Learned estimates of DFT results for known or invented materials.

crystal  functional  interfacial energy γ [J/m^2]
InAlAs2(110)–NbPt2 interface  ML-r²SCAN  0.8
La3In on GaAs(001)  ML-r²SCAN  -2.5
Cd2SeTe(110)–LaSn3 interface  ML-r²SCAN  -0.3
ScPd3 on AlP(110)  ML-r²SCAN  0.5